Machine-learning estimates, not calculations

| Formula | Space group | System | Functional | Result |
|---|---|---|---|---|
| 4H-carborundum | - | As substitutional on C neighboring a vanadium substitutional on Si | ML-HSE06 hybrid DFT | association energy (As_C^+1 + vanadium_Si^-1 -> (As_C-vanadium_Si)^0, > 0 is attractive) 1.19 eV |
| bixbyite In2O3 | Ia-3 | Ga_In-Sc_In complex | ML-predicted HSE06 | binding energy (positive if they attract) (Ga_In(0) + Sc_In(0) → Ga_In–Sc_In(0)) -0.01 eV |
| alpha-Al2O3 | R-3c | As on Al's site next to Be on Al's site | estimated HSE06 | energy released by the reaction As_Al(+2) + Be_Al(-1) → As_Al–Be_Al(+1) 1.23 eV |
| zincblende Si0.5Ge0.5 | F-43m | vanadium interstitial defect next to Pt substituting for Ge, compositionally ordered alloy | ML-HSE06 hybrid DFT | binding energy of the complex (isolated defects minus complex) for Pt(Ge)⁰ + vanadium(i)⁺ → (Pt(Ge)-vanadium(i))⁺ 1.04 eV |